Within ML-DFT (r2SCAN), Zr2Pt3Al5 (Cmc21) is found to have a ρ × λ (best axis) of 10.6 ×10⁻¹⁶ Ω m².

Within ML-DFT (r2SCAN), In5Sc3Zr8Sr4Sb10 (#123) is found to have a ρ of 6.37 g cm⁻³.

Within ML-DFT (r2SCAN), AcAl11Co2Pt (Cmmm) is found to have a Debye temperature of 466 K.

Mg15BeO16 (P4/mmm) was studied in ML-DFT (r2SCAN), where its F_vib(1000 K) equals -142 meV atom⁻¹.